Surrogate-model predictions

- HfB<sub>2</sub>(10-11)/Bi(0001) junction: ML-r2SCAN+rVV10 separation work 0.98 J/m²
- interface between Ba(110) and HfO<sub>2</sub>(111) (baddeleyite type): ML-r2SCAN+rVV10 (remark: this method failed a lab check: a work of adhesion's change between two substrates) ideal work of separation (W<sub>sep</sub>) 0.89 J/m²
- Ti<sub>6</sub>Ge<sub>5</sub>(010)/ZnO(10-10) junction: ML-r2SCAN+rVV10 (remark: this method failed a lab check: work of separation) separation work 1.87 J/m²
- Cr(100)/RuAl(111) junction: ML-r2SCAN+rVV10 separation work 4.93 J/m²
- NiGe(101)/As<sub>2</sub>Te<sub>3</sub>(100) junction: ML-r2SCAN+rVV10 (remark: this method failed a lab check: work of separation) separation work 0.74 J/m²
- Pnnm RuSb2(101) on P3121 BiPO4(10-10): ML-r2SCAN+rVV10 separation work 0.79 J/m²
- Ta<sub>4</sub>N<sub>5</sub>(100)/CaAgAs(10-10) junction: ML-r2SCAN+rVV10 (remark: this method failed a lab check: work of separation) separation work 2.29 J/m²
- HoRh(100)/Nd<sub>2</sub>O<sub>2</sub>Se(0001) junction: ML-r2SCAN+rVV10 (remark: this method failed a lab check: work of separation) separation work 1.83 J/m²
- PrCd(100)/PrMg(100) junction: ML-r2SCAN+rVV10 separation work 2.43 J/m²
- I4/mmm Y2BiO2(103) on P4/mmm MnIr(112): ML-r2SCAN+rVV10 separation work 1.98 J/m²
- P4/mmm NbRu(101) on I-43m Pd16S7(110): ML-r2SCAN+rVV10 separation work 4 J/m²
- ZrTe(10-11)/InP(110) junction: ML-r2SCAN+rVV10 (remark: this method failed a lab check: work of separation) separation work 1.71 J/m²
- Pa(110)/Fe<sub>2</sub>B(001) junction: ML-r2SCAN+rVV10 separation work 5.13 J/m²
- NiSi<sub>2</sub>(110)/Ta<sub>2</sub>N(0001) junction: ML-r2SCAN+rVV10 separation work 4.4 J/m²
- RbAu(110)/BaO(100) junction: ML-r2SCAN+rVV10 separation work 0.45 J/m²
- R-3c Ni3C(01-12) on P63mc BeO(10-10): ML-r2SCAN+rVV10 (remark: this method failed a lab check: work of separation) separation work 1.38 J/m²